Estimates only: a machine-learned model predicted what each named method would give, and no value below is a calculation or measurement. Some random noise has been added.

In this work, the relaxed work of adhesion for nickel(001)/TiO2-terminated barium titanate (001) (cubic perovskite structure) with S impurities at 8.8e14 cm⁻² between film and substrate (remark: not checked against measurements) at the ML-r²SCAN level is about 0.23 J/m².
Q: What is the ML-r²SCAN solute segregation energy (energy with the dopant at its preferred interface site less that with it in the semiconductor) for one Mg atom in place of a host Si atom in the interfacial region of V3Pd (relaxed from COD 1523039)/silicon(110) (remark: an idealized interface)? A: about -3.1 eV.
ML-r2SCAN+rVV10 | platinum(001)/indium oxide (0001) (corundum structure) with Cr at 0.45 monolayer coverage between film and substrate (remark: this method failed a lab check: a work of adhesion's change between two substrates) | work of separation (relaxed separated slabs minus the joined interface, per unit area, with the impurity on its preferred side) | about 3.5 J/m²
The ML-HSE result for the vacancy-dopant cluster binding energy (amount by which the neutral cluster lies below all its isolated neutral parts) of a single Mg2Te2V defect in Si-I is 8.65 eV.
Modelling chromium(110) on hafnium oxide (-111) (baddeleyite structure) with O impurities at 1.3e15 cm⁻² trapped beneath the film (remark: this method failed a lab check: a work of adhesion's change between two substrates) with ML-r2SCAN+rVV10, one finds that the work of separation is 1.24 J/m².
The ML-r2SCAN+rVV10 relaxed adhesion energy (work per area to split the interface, minimized over which surface keeps the impurity) for titanium nitride (001) on nickel germanide (111) (MnP structure) with Mn at an areal density of 6.1 nm^-2 between them (remark: this method has passed no lab check, and failed one on pairs that react) is 2.9 J/m².
If you need the relaxed separation energy per unit area for the ruthenium aluminide (110)/Re-terminated rhenium diboride (0001) (rhenium diboride structure) stack with P at a coverage of 0.38 ML between the layers (remark: this method has passed no lab check, and failed one on pairs that react), ML-r2SCAN+rVV10 gives 2.7 J/m².
ML-HSE binding energy (positive if they attract) (between neutral defects) for the (Agᵢ–In_Ge) defect complex in zinc blende GeSi (F4̄3m, alloy with ordered site occupancy): about 1.51 eV.
The value we adopt for the ML-r²SCAN segregation energy per dopant atom of the Na interstitial at the buried interface of zinc-covered silicon(100) (remark: an idealized interface) is -2.1 eV.
This section concerns substitutional Co on the Ge site next to substitutional N on the Si site in zincblende GeSi (#216, ordered mixed crystal), whose Eb for neutral defects (> 0 is attractive) in ML-HSE is 1.8 eV.
Turning to a layer of palladium(111) on a substrate of hafnium oxide (210) (polar orthorhombic hafnia structure) with 1.1e15 atoms/cm² of O sandwiched between them (remark: this method failed a lab check: a work of adhesion's change between two substrates), the ML-r2SCAN+rVV10 relaxed work of separation (impurity left on the energetically preferred surface) amounts to 1.0 J/m².
